Estimates from a network trained on simulations for known or invented materials (not first-principles results)

| Compound | Theory | Remark | Work of separation W_sep [J/m2] |
|---|---|---|---|
| film of TaN (10-11) (P-62m) on SnO2 (101) (P42/mnm) | ML-r²SCAN+rVV10 | this method failed a lab check | 3.38 |
| film of AlGaAs2 (001) (P-4m2) [zincblende (100)] on BaCl2 (100) (Pnma) | ML-r²SCAN+rVV10 | this method failed a lab check | 0.45 |
| film of Li (100) (Im-3m) on BN (0001) (P63/mmc) | ML-r²SCAN+rVV10 | this method failed a lab check | 0.21 |
| Pm-3n Mo3Ga(100) on Fm-3m NaBr(100) | ML-r²SCAN+rVV10 | this method failed a lab check | 0.69 |
| film of Ta2Se3 (10-1) (P21/m) on RbDyO2 (10-14) (R-3m) | ML-r²SCAN+rVV10 | this method failed a lab check | 0.50 |
| film of GaS (0001) (P63/mmc) on YScO3 (100) (Pnma) | ML-r²SCAN+rVV10 | this method failed a lab check | 0.36 |
| film of BaAl2O4 (0001) (P6322) on Pd3S (001) (Cmcm) | ML-r²SCAN+rVV10 | this method failed a lab check | 1.52 |
| film of Bi2O2Te (101) (I4/mmm) on Si (111) (Fd-3m), coincidence cell 2 | ML-r²SCAN+rVV10 | this method failed a lab check | 1.74 |
| P43212 Cu2S(101) on P-3m1 ZrSe2(0001) | ML-r²SCAN+rVV10 | this method failed a lab check | 0.42 |
| film of CoAl2O4 (100) (Fd-3m) on WSe2 (0001) (P63/mmc) | ML-r²SCAN+rVV10 | this method failed a lab check | 0.37 |
| film of Ti4O5 (100) (I4/m) on Sr2TiO4 (001) (I4/mmm) | ML-r²SCAN+rVV10 | this method failed a lab check | 1.61 |
| film of NbGe2 (10-11) (P6222) on AlGa3N4 (010) (Cm) [wurtzite (11-20)] | ML-r²SCAN+rVV10 | this method failed a lab check | 1.78 |
| Fm-3m LiF(100) on Fm-3m NaBr(100) | ML-r²SCAN+rVV10 | this method failed a lab check | 0.19 |
| film of ScGe2 (010) (Cmcm) on HfN (100) (Fm-3m) | ML-r²SCAN+rVV10 | this method failed a lab check | 2.49 |
| film of Ni (100) (Fm-3m) on Ga2AsP (001) (P-4m2) [zincblende (100)] | ML-r²SCAN+rVV10 | this method failed a lab check | 2.94 |
| film of Li3NbO4 (100) (I-43m) on MoTe2 (0001) (P63/mmc) | ML-r²SCAN+rVV10 | this method failed a lab check | 0.36 |
| film of CdSe (10-10) (P63mc) on CaBr2 (100) (Pnnm) | ML-r²SCAN+rVV10 | this method failed a lab check | 0.37 |
| film of MoSi2 (101) (I4/mmm) on Ag3PS4 (010) (Pmn21) | ML-r²SCAN+rVV10 | this method failed a lab check | 1.24 |
| film of Nb4N5 (001) (I4/m) on SeO3 (11-20) (R-3c) | ML-r²SCAN+rVV10 | this method failed a lab check | 3.80 |
| film of W2C (101) (Pbcn) on Cu2HgGeS4 (001) (I-42m) | ML-r²SCAN+rVV10 | this method failed a lab check | 2.83 |
| film of ThNi2 (10-11) (P6/mmm) on Sb2TeSe2 (0001) (R3m) | ML-r²SCAN+rVV10 | this method failed a lab check | 1.70 |
| film of YSi2 (10-10) (P6/mmm) on FeNi (001) (P4/mmm) | ML-r²SCAN+rVV10 | this method failed a lab check | 4.10 |
| film of ZrW2 (111) (Fd-3m) on BAs (110) (F-43m) | ML-r²SCAN+rVV10 | this method failed a lab check | 3.76 |
| film of C (0001) (P63/mmc) on BaTiO3 (100) (P4mm) | ML-r²SCAN+rVV10 | this method failed a lab check | 0.44 |